The following values are all machine-learning estimates of the named functional's results, rather than calculations or measurements. Some random noise has been added.

Density functional theory with ML-predicted HSE06 puts the pair binding strength (energy by which the neutral pair lies below its separate neutral constituents) for Si with the H interstitial sitting right next to a single Mo interstitial at about 1.6 eV.
If you need the relaxed film-substrate work of separation for the In(101)/rutile-type MgF2(110) boundary decorated with 5.1e14 atoms/cm² of S (remark: this method failed a lab check: a work of adhesion's change between two substrates), ML-predicted r2SCAN+rVV10 gives 0.5 J/m².
We report the ML-predicted r2SCAN+rVV10 work of adhesion (energy per area to part the interface into relaxed surfaces, leaving the impurity where the energy is lower) for the Ce(001)-on-TaSi2(10-11) (C40 structure) interface carrying B impurities at 9.0e14 cm⁻² (remark: this method has passed no lab check, and failed one on pairs that react) as 3.3 J/m2.
Result for the As-on-Se substitution next to the Te_Se substitutional defect in monolayer MoSe2, ML-predicted HSE06 level, binding energy (separated minus paired, all defects neutral): 0.6 eV.
